Machine-learning estimates, not calculations

Calculations on the Be-Sr pair (Be(Zr)–Sr(Hf)) in monoclinic hafnium zirconate in No. 7 (ordered alloy structure) with ML-HSE06 yield a binding energy (positive if they attract) (Fermi level at the conduction band's bottom) of -0.05 eV. Calculations on the C-P pair (C(Hf)–P(O)) in m-hafnium(IV) oxide with ML-HSE06 (remark: shallow levels aren't counted) yield a transition level above valence band (+5/+3) of 1.89 eV. With estimated HSE06, we obtain for the F-Lu pair (F(Sb)–Lu(Ga)) in zinc-blende gallium(III) antimonide a binding energy (positive if they attract) (between neutral defects) of 1.03 eV. Calculations on the Cd-Sr pair (Cd(Ga)–Sr(Ga)) in wurtzite gallium mononitride with estimated HSE06 yield a binding energy (positive if they attract) (Cd_Ga(-1) + Sr_Ga(-1) → Cd_Ga–Sr_Ga(-2)) of -0.48 eV. With surrogate HSE06, we obtain for the C-Li pair (C(Ga)–Li(i)) in β-gallium sesquioxide in No. 12 a binding energy (positive if they attract) (C_Ga(+2) + Li_i(+1) → C_Ga–Li_i(+3)) of 0.03 eV. With estimated HSE06, we obtain for the N-Re pair (N(O)–Re(Al)) in sapphire (aluminum(III) oxide) (remark: shallow levels aren't counted) a transition level above valence band (+1/0) of 3.88 eV. Calculations on the Au-Ga pair (Au(Si)–Ga(Si)) in 4H-carborundum in No. 186 with estimated HSE06 yield a binding energy (positive if they attract) (Fermi level at the valence band's top) of 0.31 eV. With estimated r²SCAN, we obtain for Te interstitial migration in bixbyite scandium sesquioxide (q = 0) a migration barrier of 1.37 eV. Calculations on the S-Sr pair (S(O)–Sr(Si)) in alpha-quartz silicon(IV) oxide with surrogate HSE06 yield a binding energy (positive if they attract) (S_O(0) + Sr_Si(0) → S_O–Sr_Si(0)) of 3.63 eV. Calculations on the Mo-vacancy pair (Mo(Ti)–V(O)) in rutile titanium(IV) oxide with estimated HSE06 yield a binding energy (positive if they attract) (between neutral defects) of 0.34 eV. Calculations on the O-Sn pair (O(Si)–Sn(Ge)) in zinc-blende SiGe (ordered alloy structure) with ML-predicted HSE06 (remark: shallow levels aren't counted) yield a transition level above valence band (+2/+1) of 0.11 eV. Calculations on the Cl-Co pair (Cl(i)–Co(i)) in diamond cubic elemental silicon with ML-estimated HSE06 (remark: shallow levels aren't counted) yield a transition level below conduction band (+1/0) of 0.47 eV.